Estimates, from a fitted model

For each compound: ML-estimated longitudinal sound velocity [km/s]; ML-estimated room-temperature thermal conductivity [W/mK]; ML-estimated Debye temperature [kelvin]
Zr1.12Ir0.98P0.675Sb0.225, 5.2 4.17 305
Nd2ON2, 5.4 2.84 360
Ni4Sb5.71Si6.29, 5.2 25.6 329
AgIrO2, 4.54 11.7 259
Mg2Si0.39Sn0.15Ga0.45Bi0.01 (Fm-3m), 5.7 16.6 386
HfRuSb, 4.54 10.4 251
Cu3SmAl4, 5.6 34.1 427
ZrPSe, 5.5 4.29 372